These calculated values have been blurred a little, so none is exact

At the approximate DFT-HSE06 level, O on N's site next to O on N's site in wurtzite GaN in P63mc shows an E$_{bind}$ for O$_\text{N}^{1+}$ + O$_\text{N}^{1+}$ + 2 e⁻ ⇌ (O$_\text{N}$-O$_\text{N}$)$^{0}$ (positive = bound) of -0.54 eV.
According to approximate DFT-HSE06, a P–As defect pair (P$_\text{Ge}$–As$_\text{Si}$) in zincblende SiGe in F$\bar{4}$3m (chemically ordered alloy) (remark: As_Si–P_Ge(+2) can rearrange into a lower defect; As_Si–P_Ge can rearrange into a lower defect) has a (2+/1+) thermodynamic transition level above the valence band edge of 0.47 eV.
At the approximate DFT-HSE06 level, a Si–Al defect pair (Si$_\text{In}$–Al$_\text{In}$) in bixbyite diindium trioxide in Ia$\bar{3}$ (remark: the host may rearrange around Al_In–Si_In(+3)) shows an E$_{bind}$ for Al$_\text{In}^{1+}$ + Si$_\text{In}^{1+}$ + h⁺ ⇌ (Al$_\text{In}$-Si$_\text{In}$)$^{3+}$ (positive = bound) of 0.65 eV.
According to approximate DFT-HSE06, Mg on B's site next to a vacancy of B in BN in F-43m (remark: Mg_B–v_B(+1) can rearrange into a lower defect; the host may rearrange around Mg_B–v_B(+1); Mg_B–v_B(0) can rearrange into a lower defect; Mg_B–v_B can rearrange into a lower defect) has a (1+/0) thermodynamic transition level above the valence band edge of 0.1 eV.
At the approximate DFT-HSE06 level, B on Ge's site in α-quartz GeO2 in P3121 shows a (0/1−) thermodynamic transition level above the valence band edge of 1.83 eV.
According to approximate DFT-HSE06, a N–Ge defect pair (N$_\text{O}$–Ge$_\text{Si}$) in α-quartz silicon(IV) oxide has a (0/1−) thermodynamic transition level above the valence band edge of 3.89 eV.
At the approximate DFT-HSE06 level, Mg on Al's site next to Mg on Al's site in θ-Al2O3 in C2/m shows a (1−/2−) thermodynamic transition level above the valence band edge of 0.53 eV.
According to approximate DFT-HSE06, a Fe–Ca defect pair (Fe$_\text{Ga}$–Ca$_\text{Ga}$) in beta-gallium sesquioxide in C2/m has an E$_{bind}$ for Fermi level at the host's own trapped hole's level (positive = bound) of 0.39 eV.
At the approximate DFT-HSE06 level, a vacancy–C defect pair (V$_\text{As}$–C$_\text{As}$) in gallium monoarsenide (GaAs) (remark: v_As can rearrange into a lower defect) shows an E$_{bind}$ for E$_{F}$ at midgap (positive = bound) of 0.68 eV.
According to approximate DFT-HSE06, a Si–Hf defect pair (Si$_\text{Y}$–Hf$_\text{Y}$) in C-type yttrium sesquioxide has a (0/1−) thermodynamic transition level above the valence band edge of 4.93 eV.
At the approximate DFT-HSE06 level, C on Ge's site next to interstitial H in diamond-cubic Ge in Fd-3m shows an E$_{bind}$ for E$_{F}$ at the CBM (positive = bound) of 1.13 eV.
At the approximate DFT-HSE06 level, a Cu–Ba defect pair (Cu$_\text{i}$–Ba$_\text{Hf}$) in monoclinic hafnium(IV) oxide shows an E$_{bind}$ for Ba$_\text{Hf}^{2-}$ + Cu$_\text{i}^{1-}$ ⇌ (Ba$_\text{Hf}$-Cu$_\text{i}$)$^{3-}$ (positive = bound) of -0.13 eV.
At the approximate DFT-HSE06 level, interstitial Pt (Pt$_\text{i}$) diffusion in elemental silicon (Si) (neutral charge state) shows a 3D migration barrier of 0.58 eV.
According to approximate DFT-HSE06, interstitial B (B$_\text{i}$) diffusion in aluminium nitride (AlN) (3+ charge state) has an energy barrier for migration within the (0 0 1) plane of 0.99 eV.
According to approximate DFT-HSE06, an O–As defect pair (O$_\text{C}$–As$_\text{C}$) in diamond (carbon) (remark: As_C–O_C(0) has rearranged away from the named sites) has an E$_{bind}$ for neutral defects (positive = bound) of 4.35 eV.
At the approximate DFT-HSE06 level, a vacancy–F defect pair (V$_\text{C}$–F$_\text{C}$) in 4H-carborundum shows an E$_{bind}$ for F$_\text{C}^{1+}$ + V$_\text{C}^{1+}$ ⇌ (F$_\text{C}$-V$_\text{C}$)$^{2+}$ (positive = bound) of 0.99 eV.